ML-r²SCAN gives BaWS3 (Pnma) a hole effective mass along c of 2.27 m₀.
ML-r²SCAN predicts that CuPdSbSe3 (P2_12_12_1) has a hole effective mass along c of 0.99 m₀.
ML-r2SCAN+U gives MnNiPb4O8 (Imma) a hole effective mass along c of 1.77 m₀.
ML-r2SCAN+U predicts that Cu4P2O9 (P-3c1) has a hole effective mass along c of 8.7 m₀.
ML-r²SCAN gives Sr4Pd2PtO10 (P2_1/c) a hole effective mass along c of 4.1 m₀.
ML-r²SCAN predicts that La2TeO6 (P2_12_12_1) has a hole effective mass along c of 12.6 m₀.
ML-r²SCAN predicts that RbMgP3O9 (P-6c2) has a hole effective mass along c of 2.13 m₀.
ML-r2SCAN+rVV10 gives AgTlRa2S4 (I-42m) a hole effective mass along c of 1.13 m₀.